Estimates from a network trained on simulations for known or invented materials (not first-principles results):

crystal & symmetry & functional & estimated E$_g$ (with SOC) [eV] \\
\hline
W$_2$Zn$_9$Sr & #141 & ML-r2SCAN meta-GGA & 0.0 \\
Cs5Rb5Te4SeS & Pbca & ML-r²SCAN+rVV10 & 1.7 \\
NbTi$_3$Se$_8$ & #166 & ML-r²SCAN+rVV10 & 0.0 \\
MgAgPdLa & #160 & ML-r2SCAN meta-GGA & 0.0 \\
Pd2Fe3Al & P4/mmm & ML-r2SCAN meta-GGA & 0.0 \\
CaK$_4$F$_6$ & #167 & ML-HSE06 hybrid DFT & 8.3 \\
NiCu$_3$Nb$_4$O$_9$ & #223 & ML-r2SCAN meta-GGA & 0.0 \\
Mg$_{13}$Ca$_3$ & #65 & ML-r2SCAN meta-GGA & 0.0 \\
ZrRh3Pt4 & I4/mmm & ML-r2SCAN meta-GGA & 0.0 \\
CaOHI & #62 & ML-r²SCAN+rVV10 & 4.5 \\
K4Ca5Ce2Y2U2O20 & P1 & ML-r2SCAN meta-GGA & 1.9 \\
LaPSe$_3$ & #11 & ML-HSE06 hybrid DFT & 1.5 \\